Please note that all values here are machine-learned estimates of the indicated method's results, not actual calculations or measurements. Some random noise has been added.

Q: What is the ML-predicted r2SCAN energy of segregation (dopant at the optimal interface site minus dopant in the semiconductor) for an interface between HfNi2Si2 and Si(111) containing one Zn atom in place of a host Si atom (remark: an idealized interface)? A: -1.2 eV.
What does ML-predicted r2SCAN give for the relaxed work of separation (impurity left on the energetically preferred surface) of Ni(111) on tetragonal zirconia-type ZrO2(101) with Zr at a dose of 4.4e14 cm^-2 where the two meet (remark: not checked against measurements)? 1.1 J/m².
The ML-predicted r2SCAN+rVV10 data give the work of separation for Ga(010) deposited over 9.0e14 atoms/cm² of B on WSi-ended W5Si3-type W5Si3(110) (remark: this method has passed no lab check, and failed one on pairs that react) as about 2.27 J/m2.
With ML-predicted HSE06, the binding energy (neutral pair relative to its separate neutral parts, positive if bound) for SiGe, ordered as zinc blende (the real alloy is random) containing one Mg atom in place of a host Si atom and the C-on-Si substitution as nearest neighbours is 0.4 eV.
The ML-predicted r2SCAN data give the relaxed adhesion energy (work per area to split the interface, minimized over which surface keeps the impurity) for a film of W(110) on Si-ended Ti3SiC2(0001) (312 MAX structure) with O at a coverage of 0.33 ML at the interface (remark: not checked against measurements) as 2.8 J/m2.
The ML-predicted HSE06 prediction for the defect-pair binding energy of the vanadium interstitial with the In_Ge substitutional defect as its nearest neighbour in SiGe (remark: all defects neutral) is 1.6 eV.
Our ML-predicted HSE06 estimate of the pair binding energy for the nearest-neighbour configuration of B at a site normally held by Ge and Re at a site normally held by Ge in SiGe, ordered as zinc blende (the real alloy is random) (remark: all defects neutral) is about -0.2 eV.
The predicted segregation energy per dopant atom for interstitial O where Mg meets Si(110) (remark: an idealized interface), using ML-predicted r2SCAN, is about -2.00 eV.
Using ML-predicted r2SCAN, we find that the relaxed interfacial work of separation for the Sb(0001)-on-WO2(111) (tugarinovite structure) interface carrying 3.6e14 Cl atoms per square centimetre (remark: not checked against measurements) is about 0.0 J/m2.
Result for substitutional C at the junction of Cu and Si(001) (remark: an idealized interface), ML-predicted r2SCAN level, segregation energy per atom (most stable interface position minus a position inside the semiconductor): -0.47 eV.
Note that the ML-predicted r2SCAN work of separation for the interface between Sn(100) and Si3N4(0001) (β-silicon nitride structure) containing 3.3 atoms of Ti per square nanometre (remark: not checked against measurements) is 0.89 J/m².
Result for Pb(001) on Ta-ended TaB2(0001) (aluminium diboride structure) with a sheet density of 1.2e15 S atoms per cm² where the two meet (remark: this method has passed no lab check, and failed one on pairs that react), ML-predicted r2SCAN+rVV10 level, film-substrate work of separation (including relaxation, with the impurity remaining on the surface where it is more stable): about 0.4 J/m².
[ML-predicted HSE06] The binding energy (cost of moving the two defects far apart, all species neutral) for a defect pair in ZnSe with an interstitial Sc atom next to a single Sr atom replacing Zn is 0.6 eV.
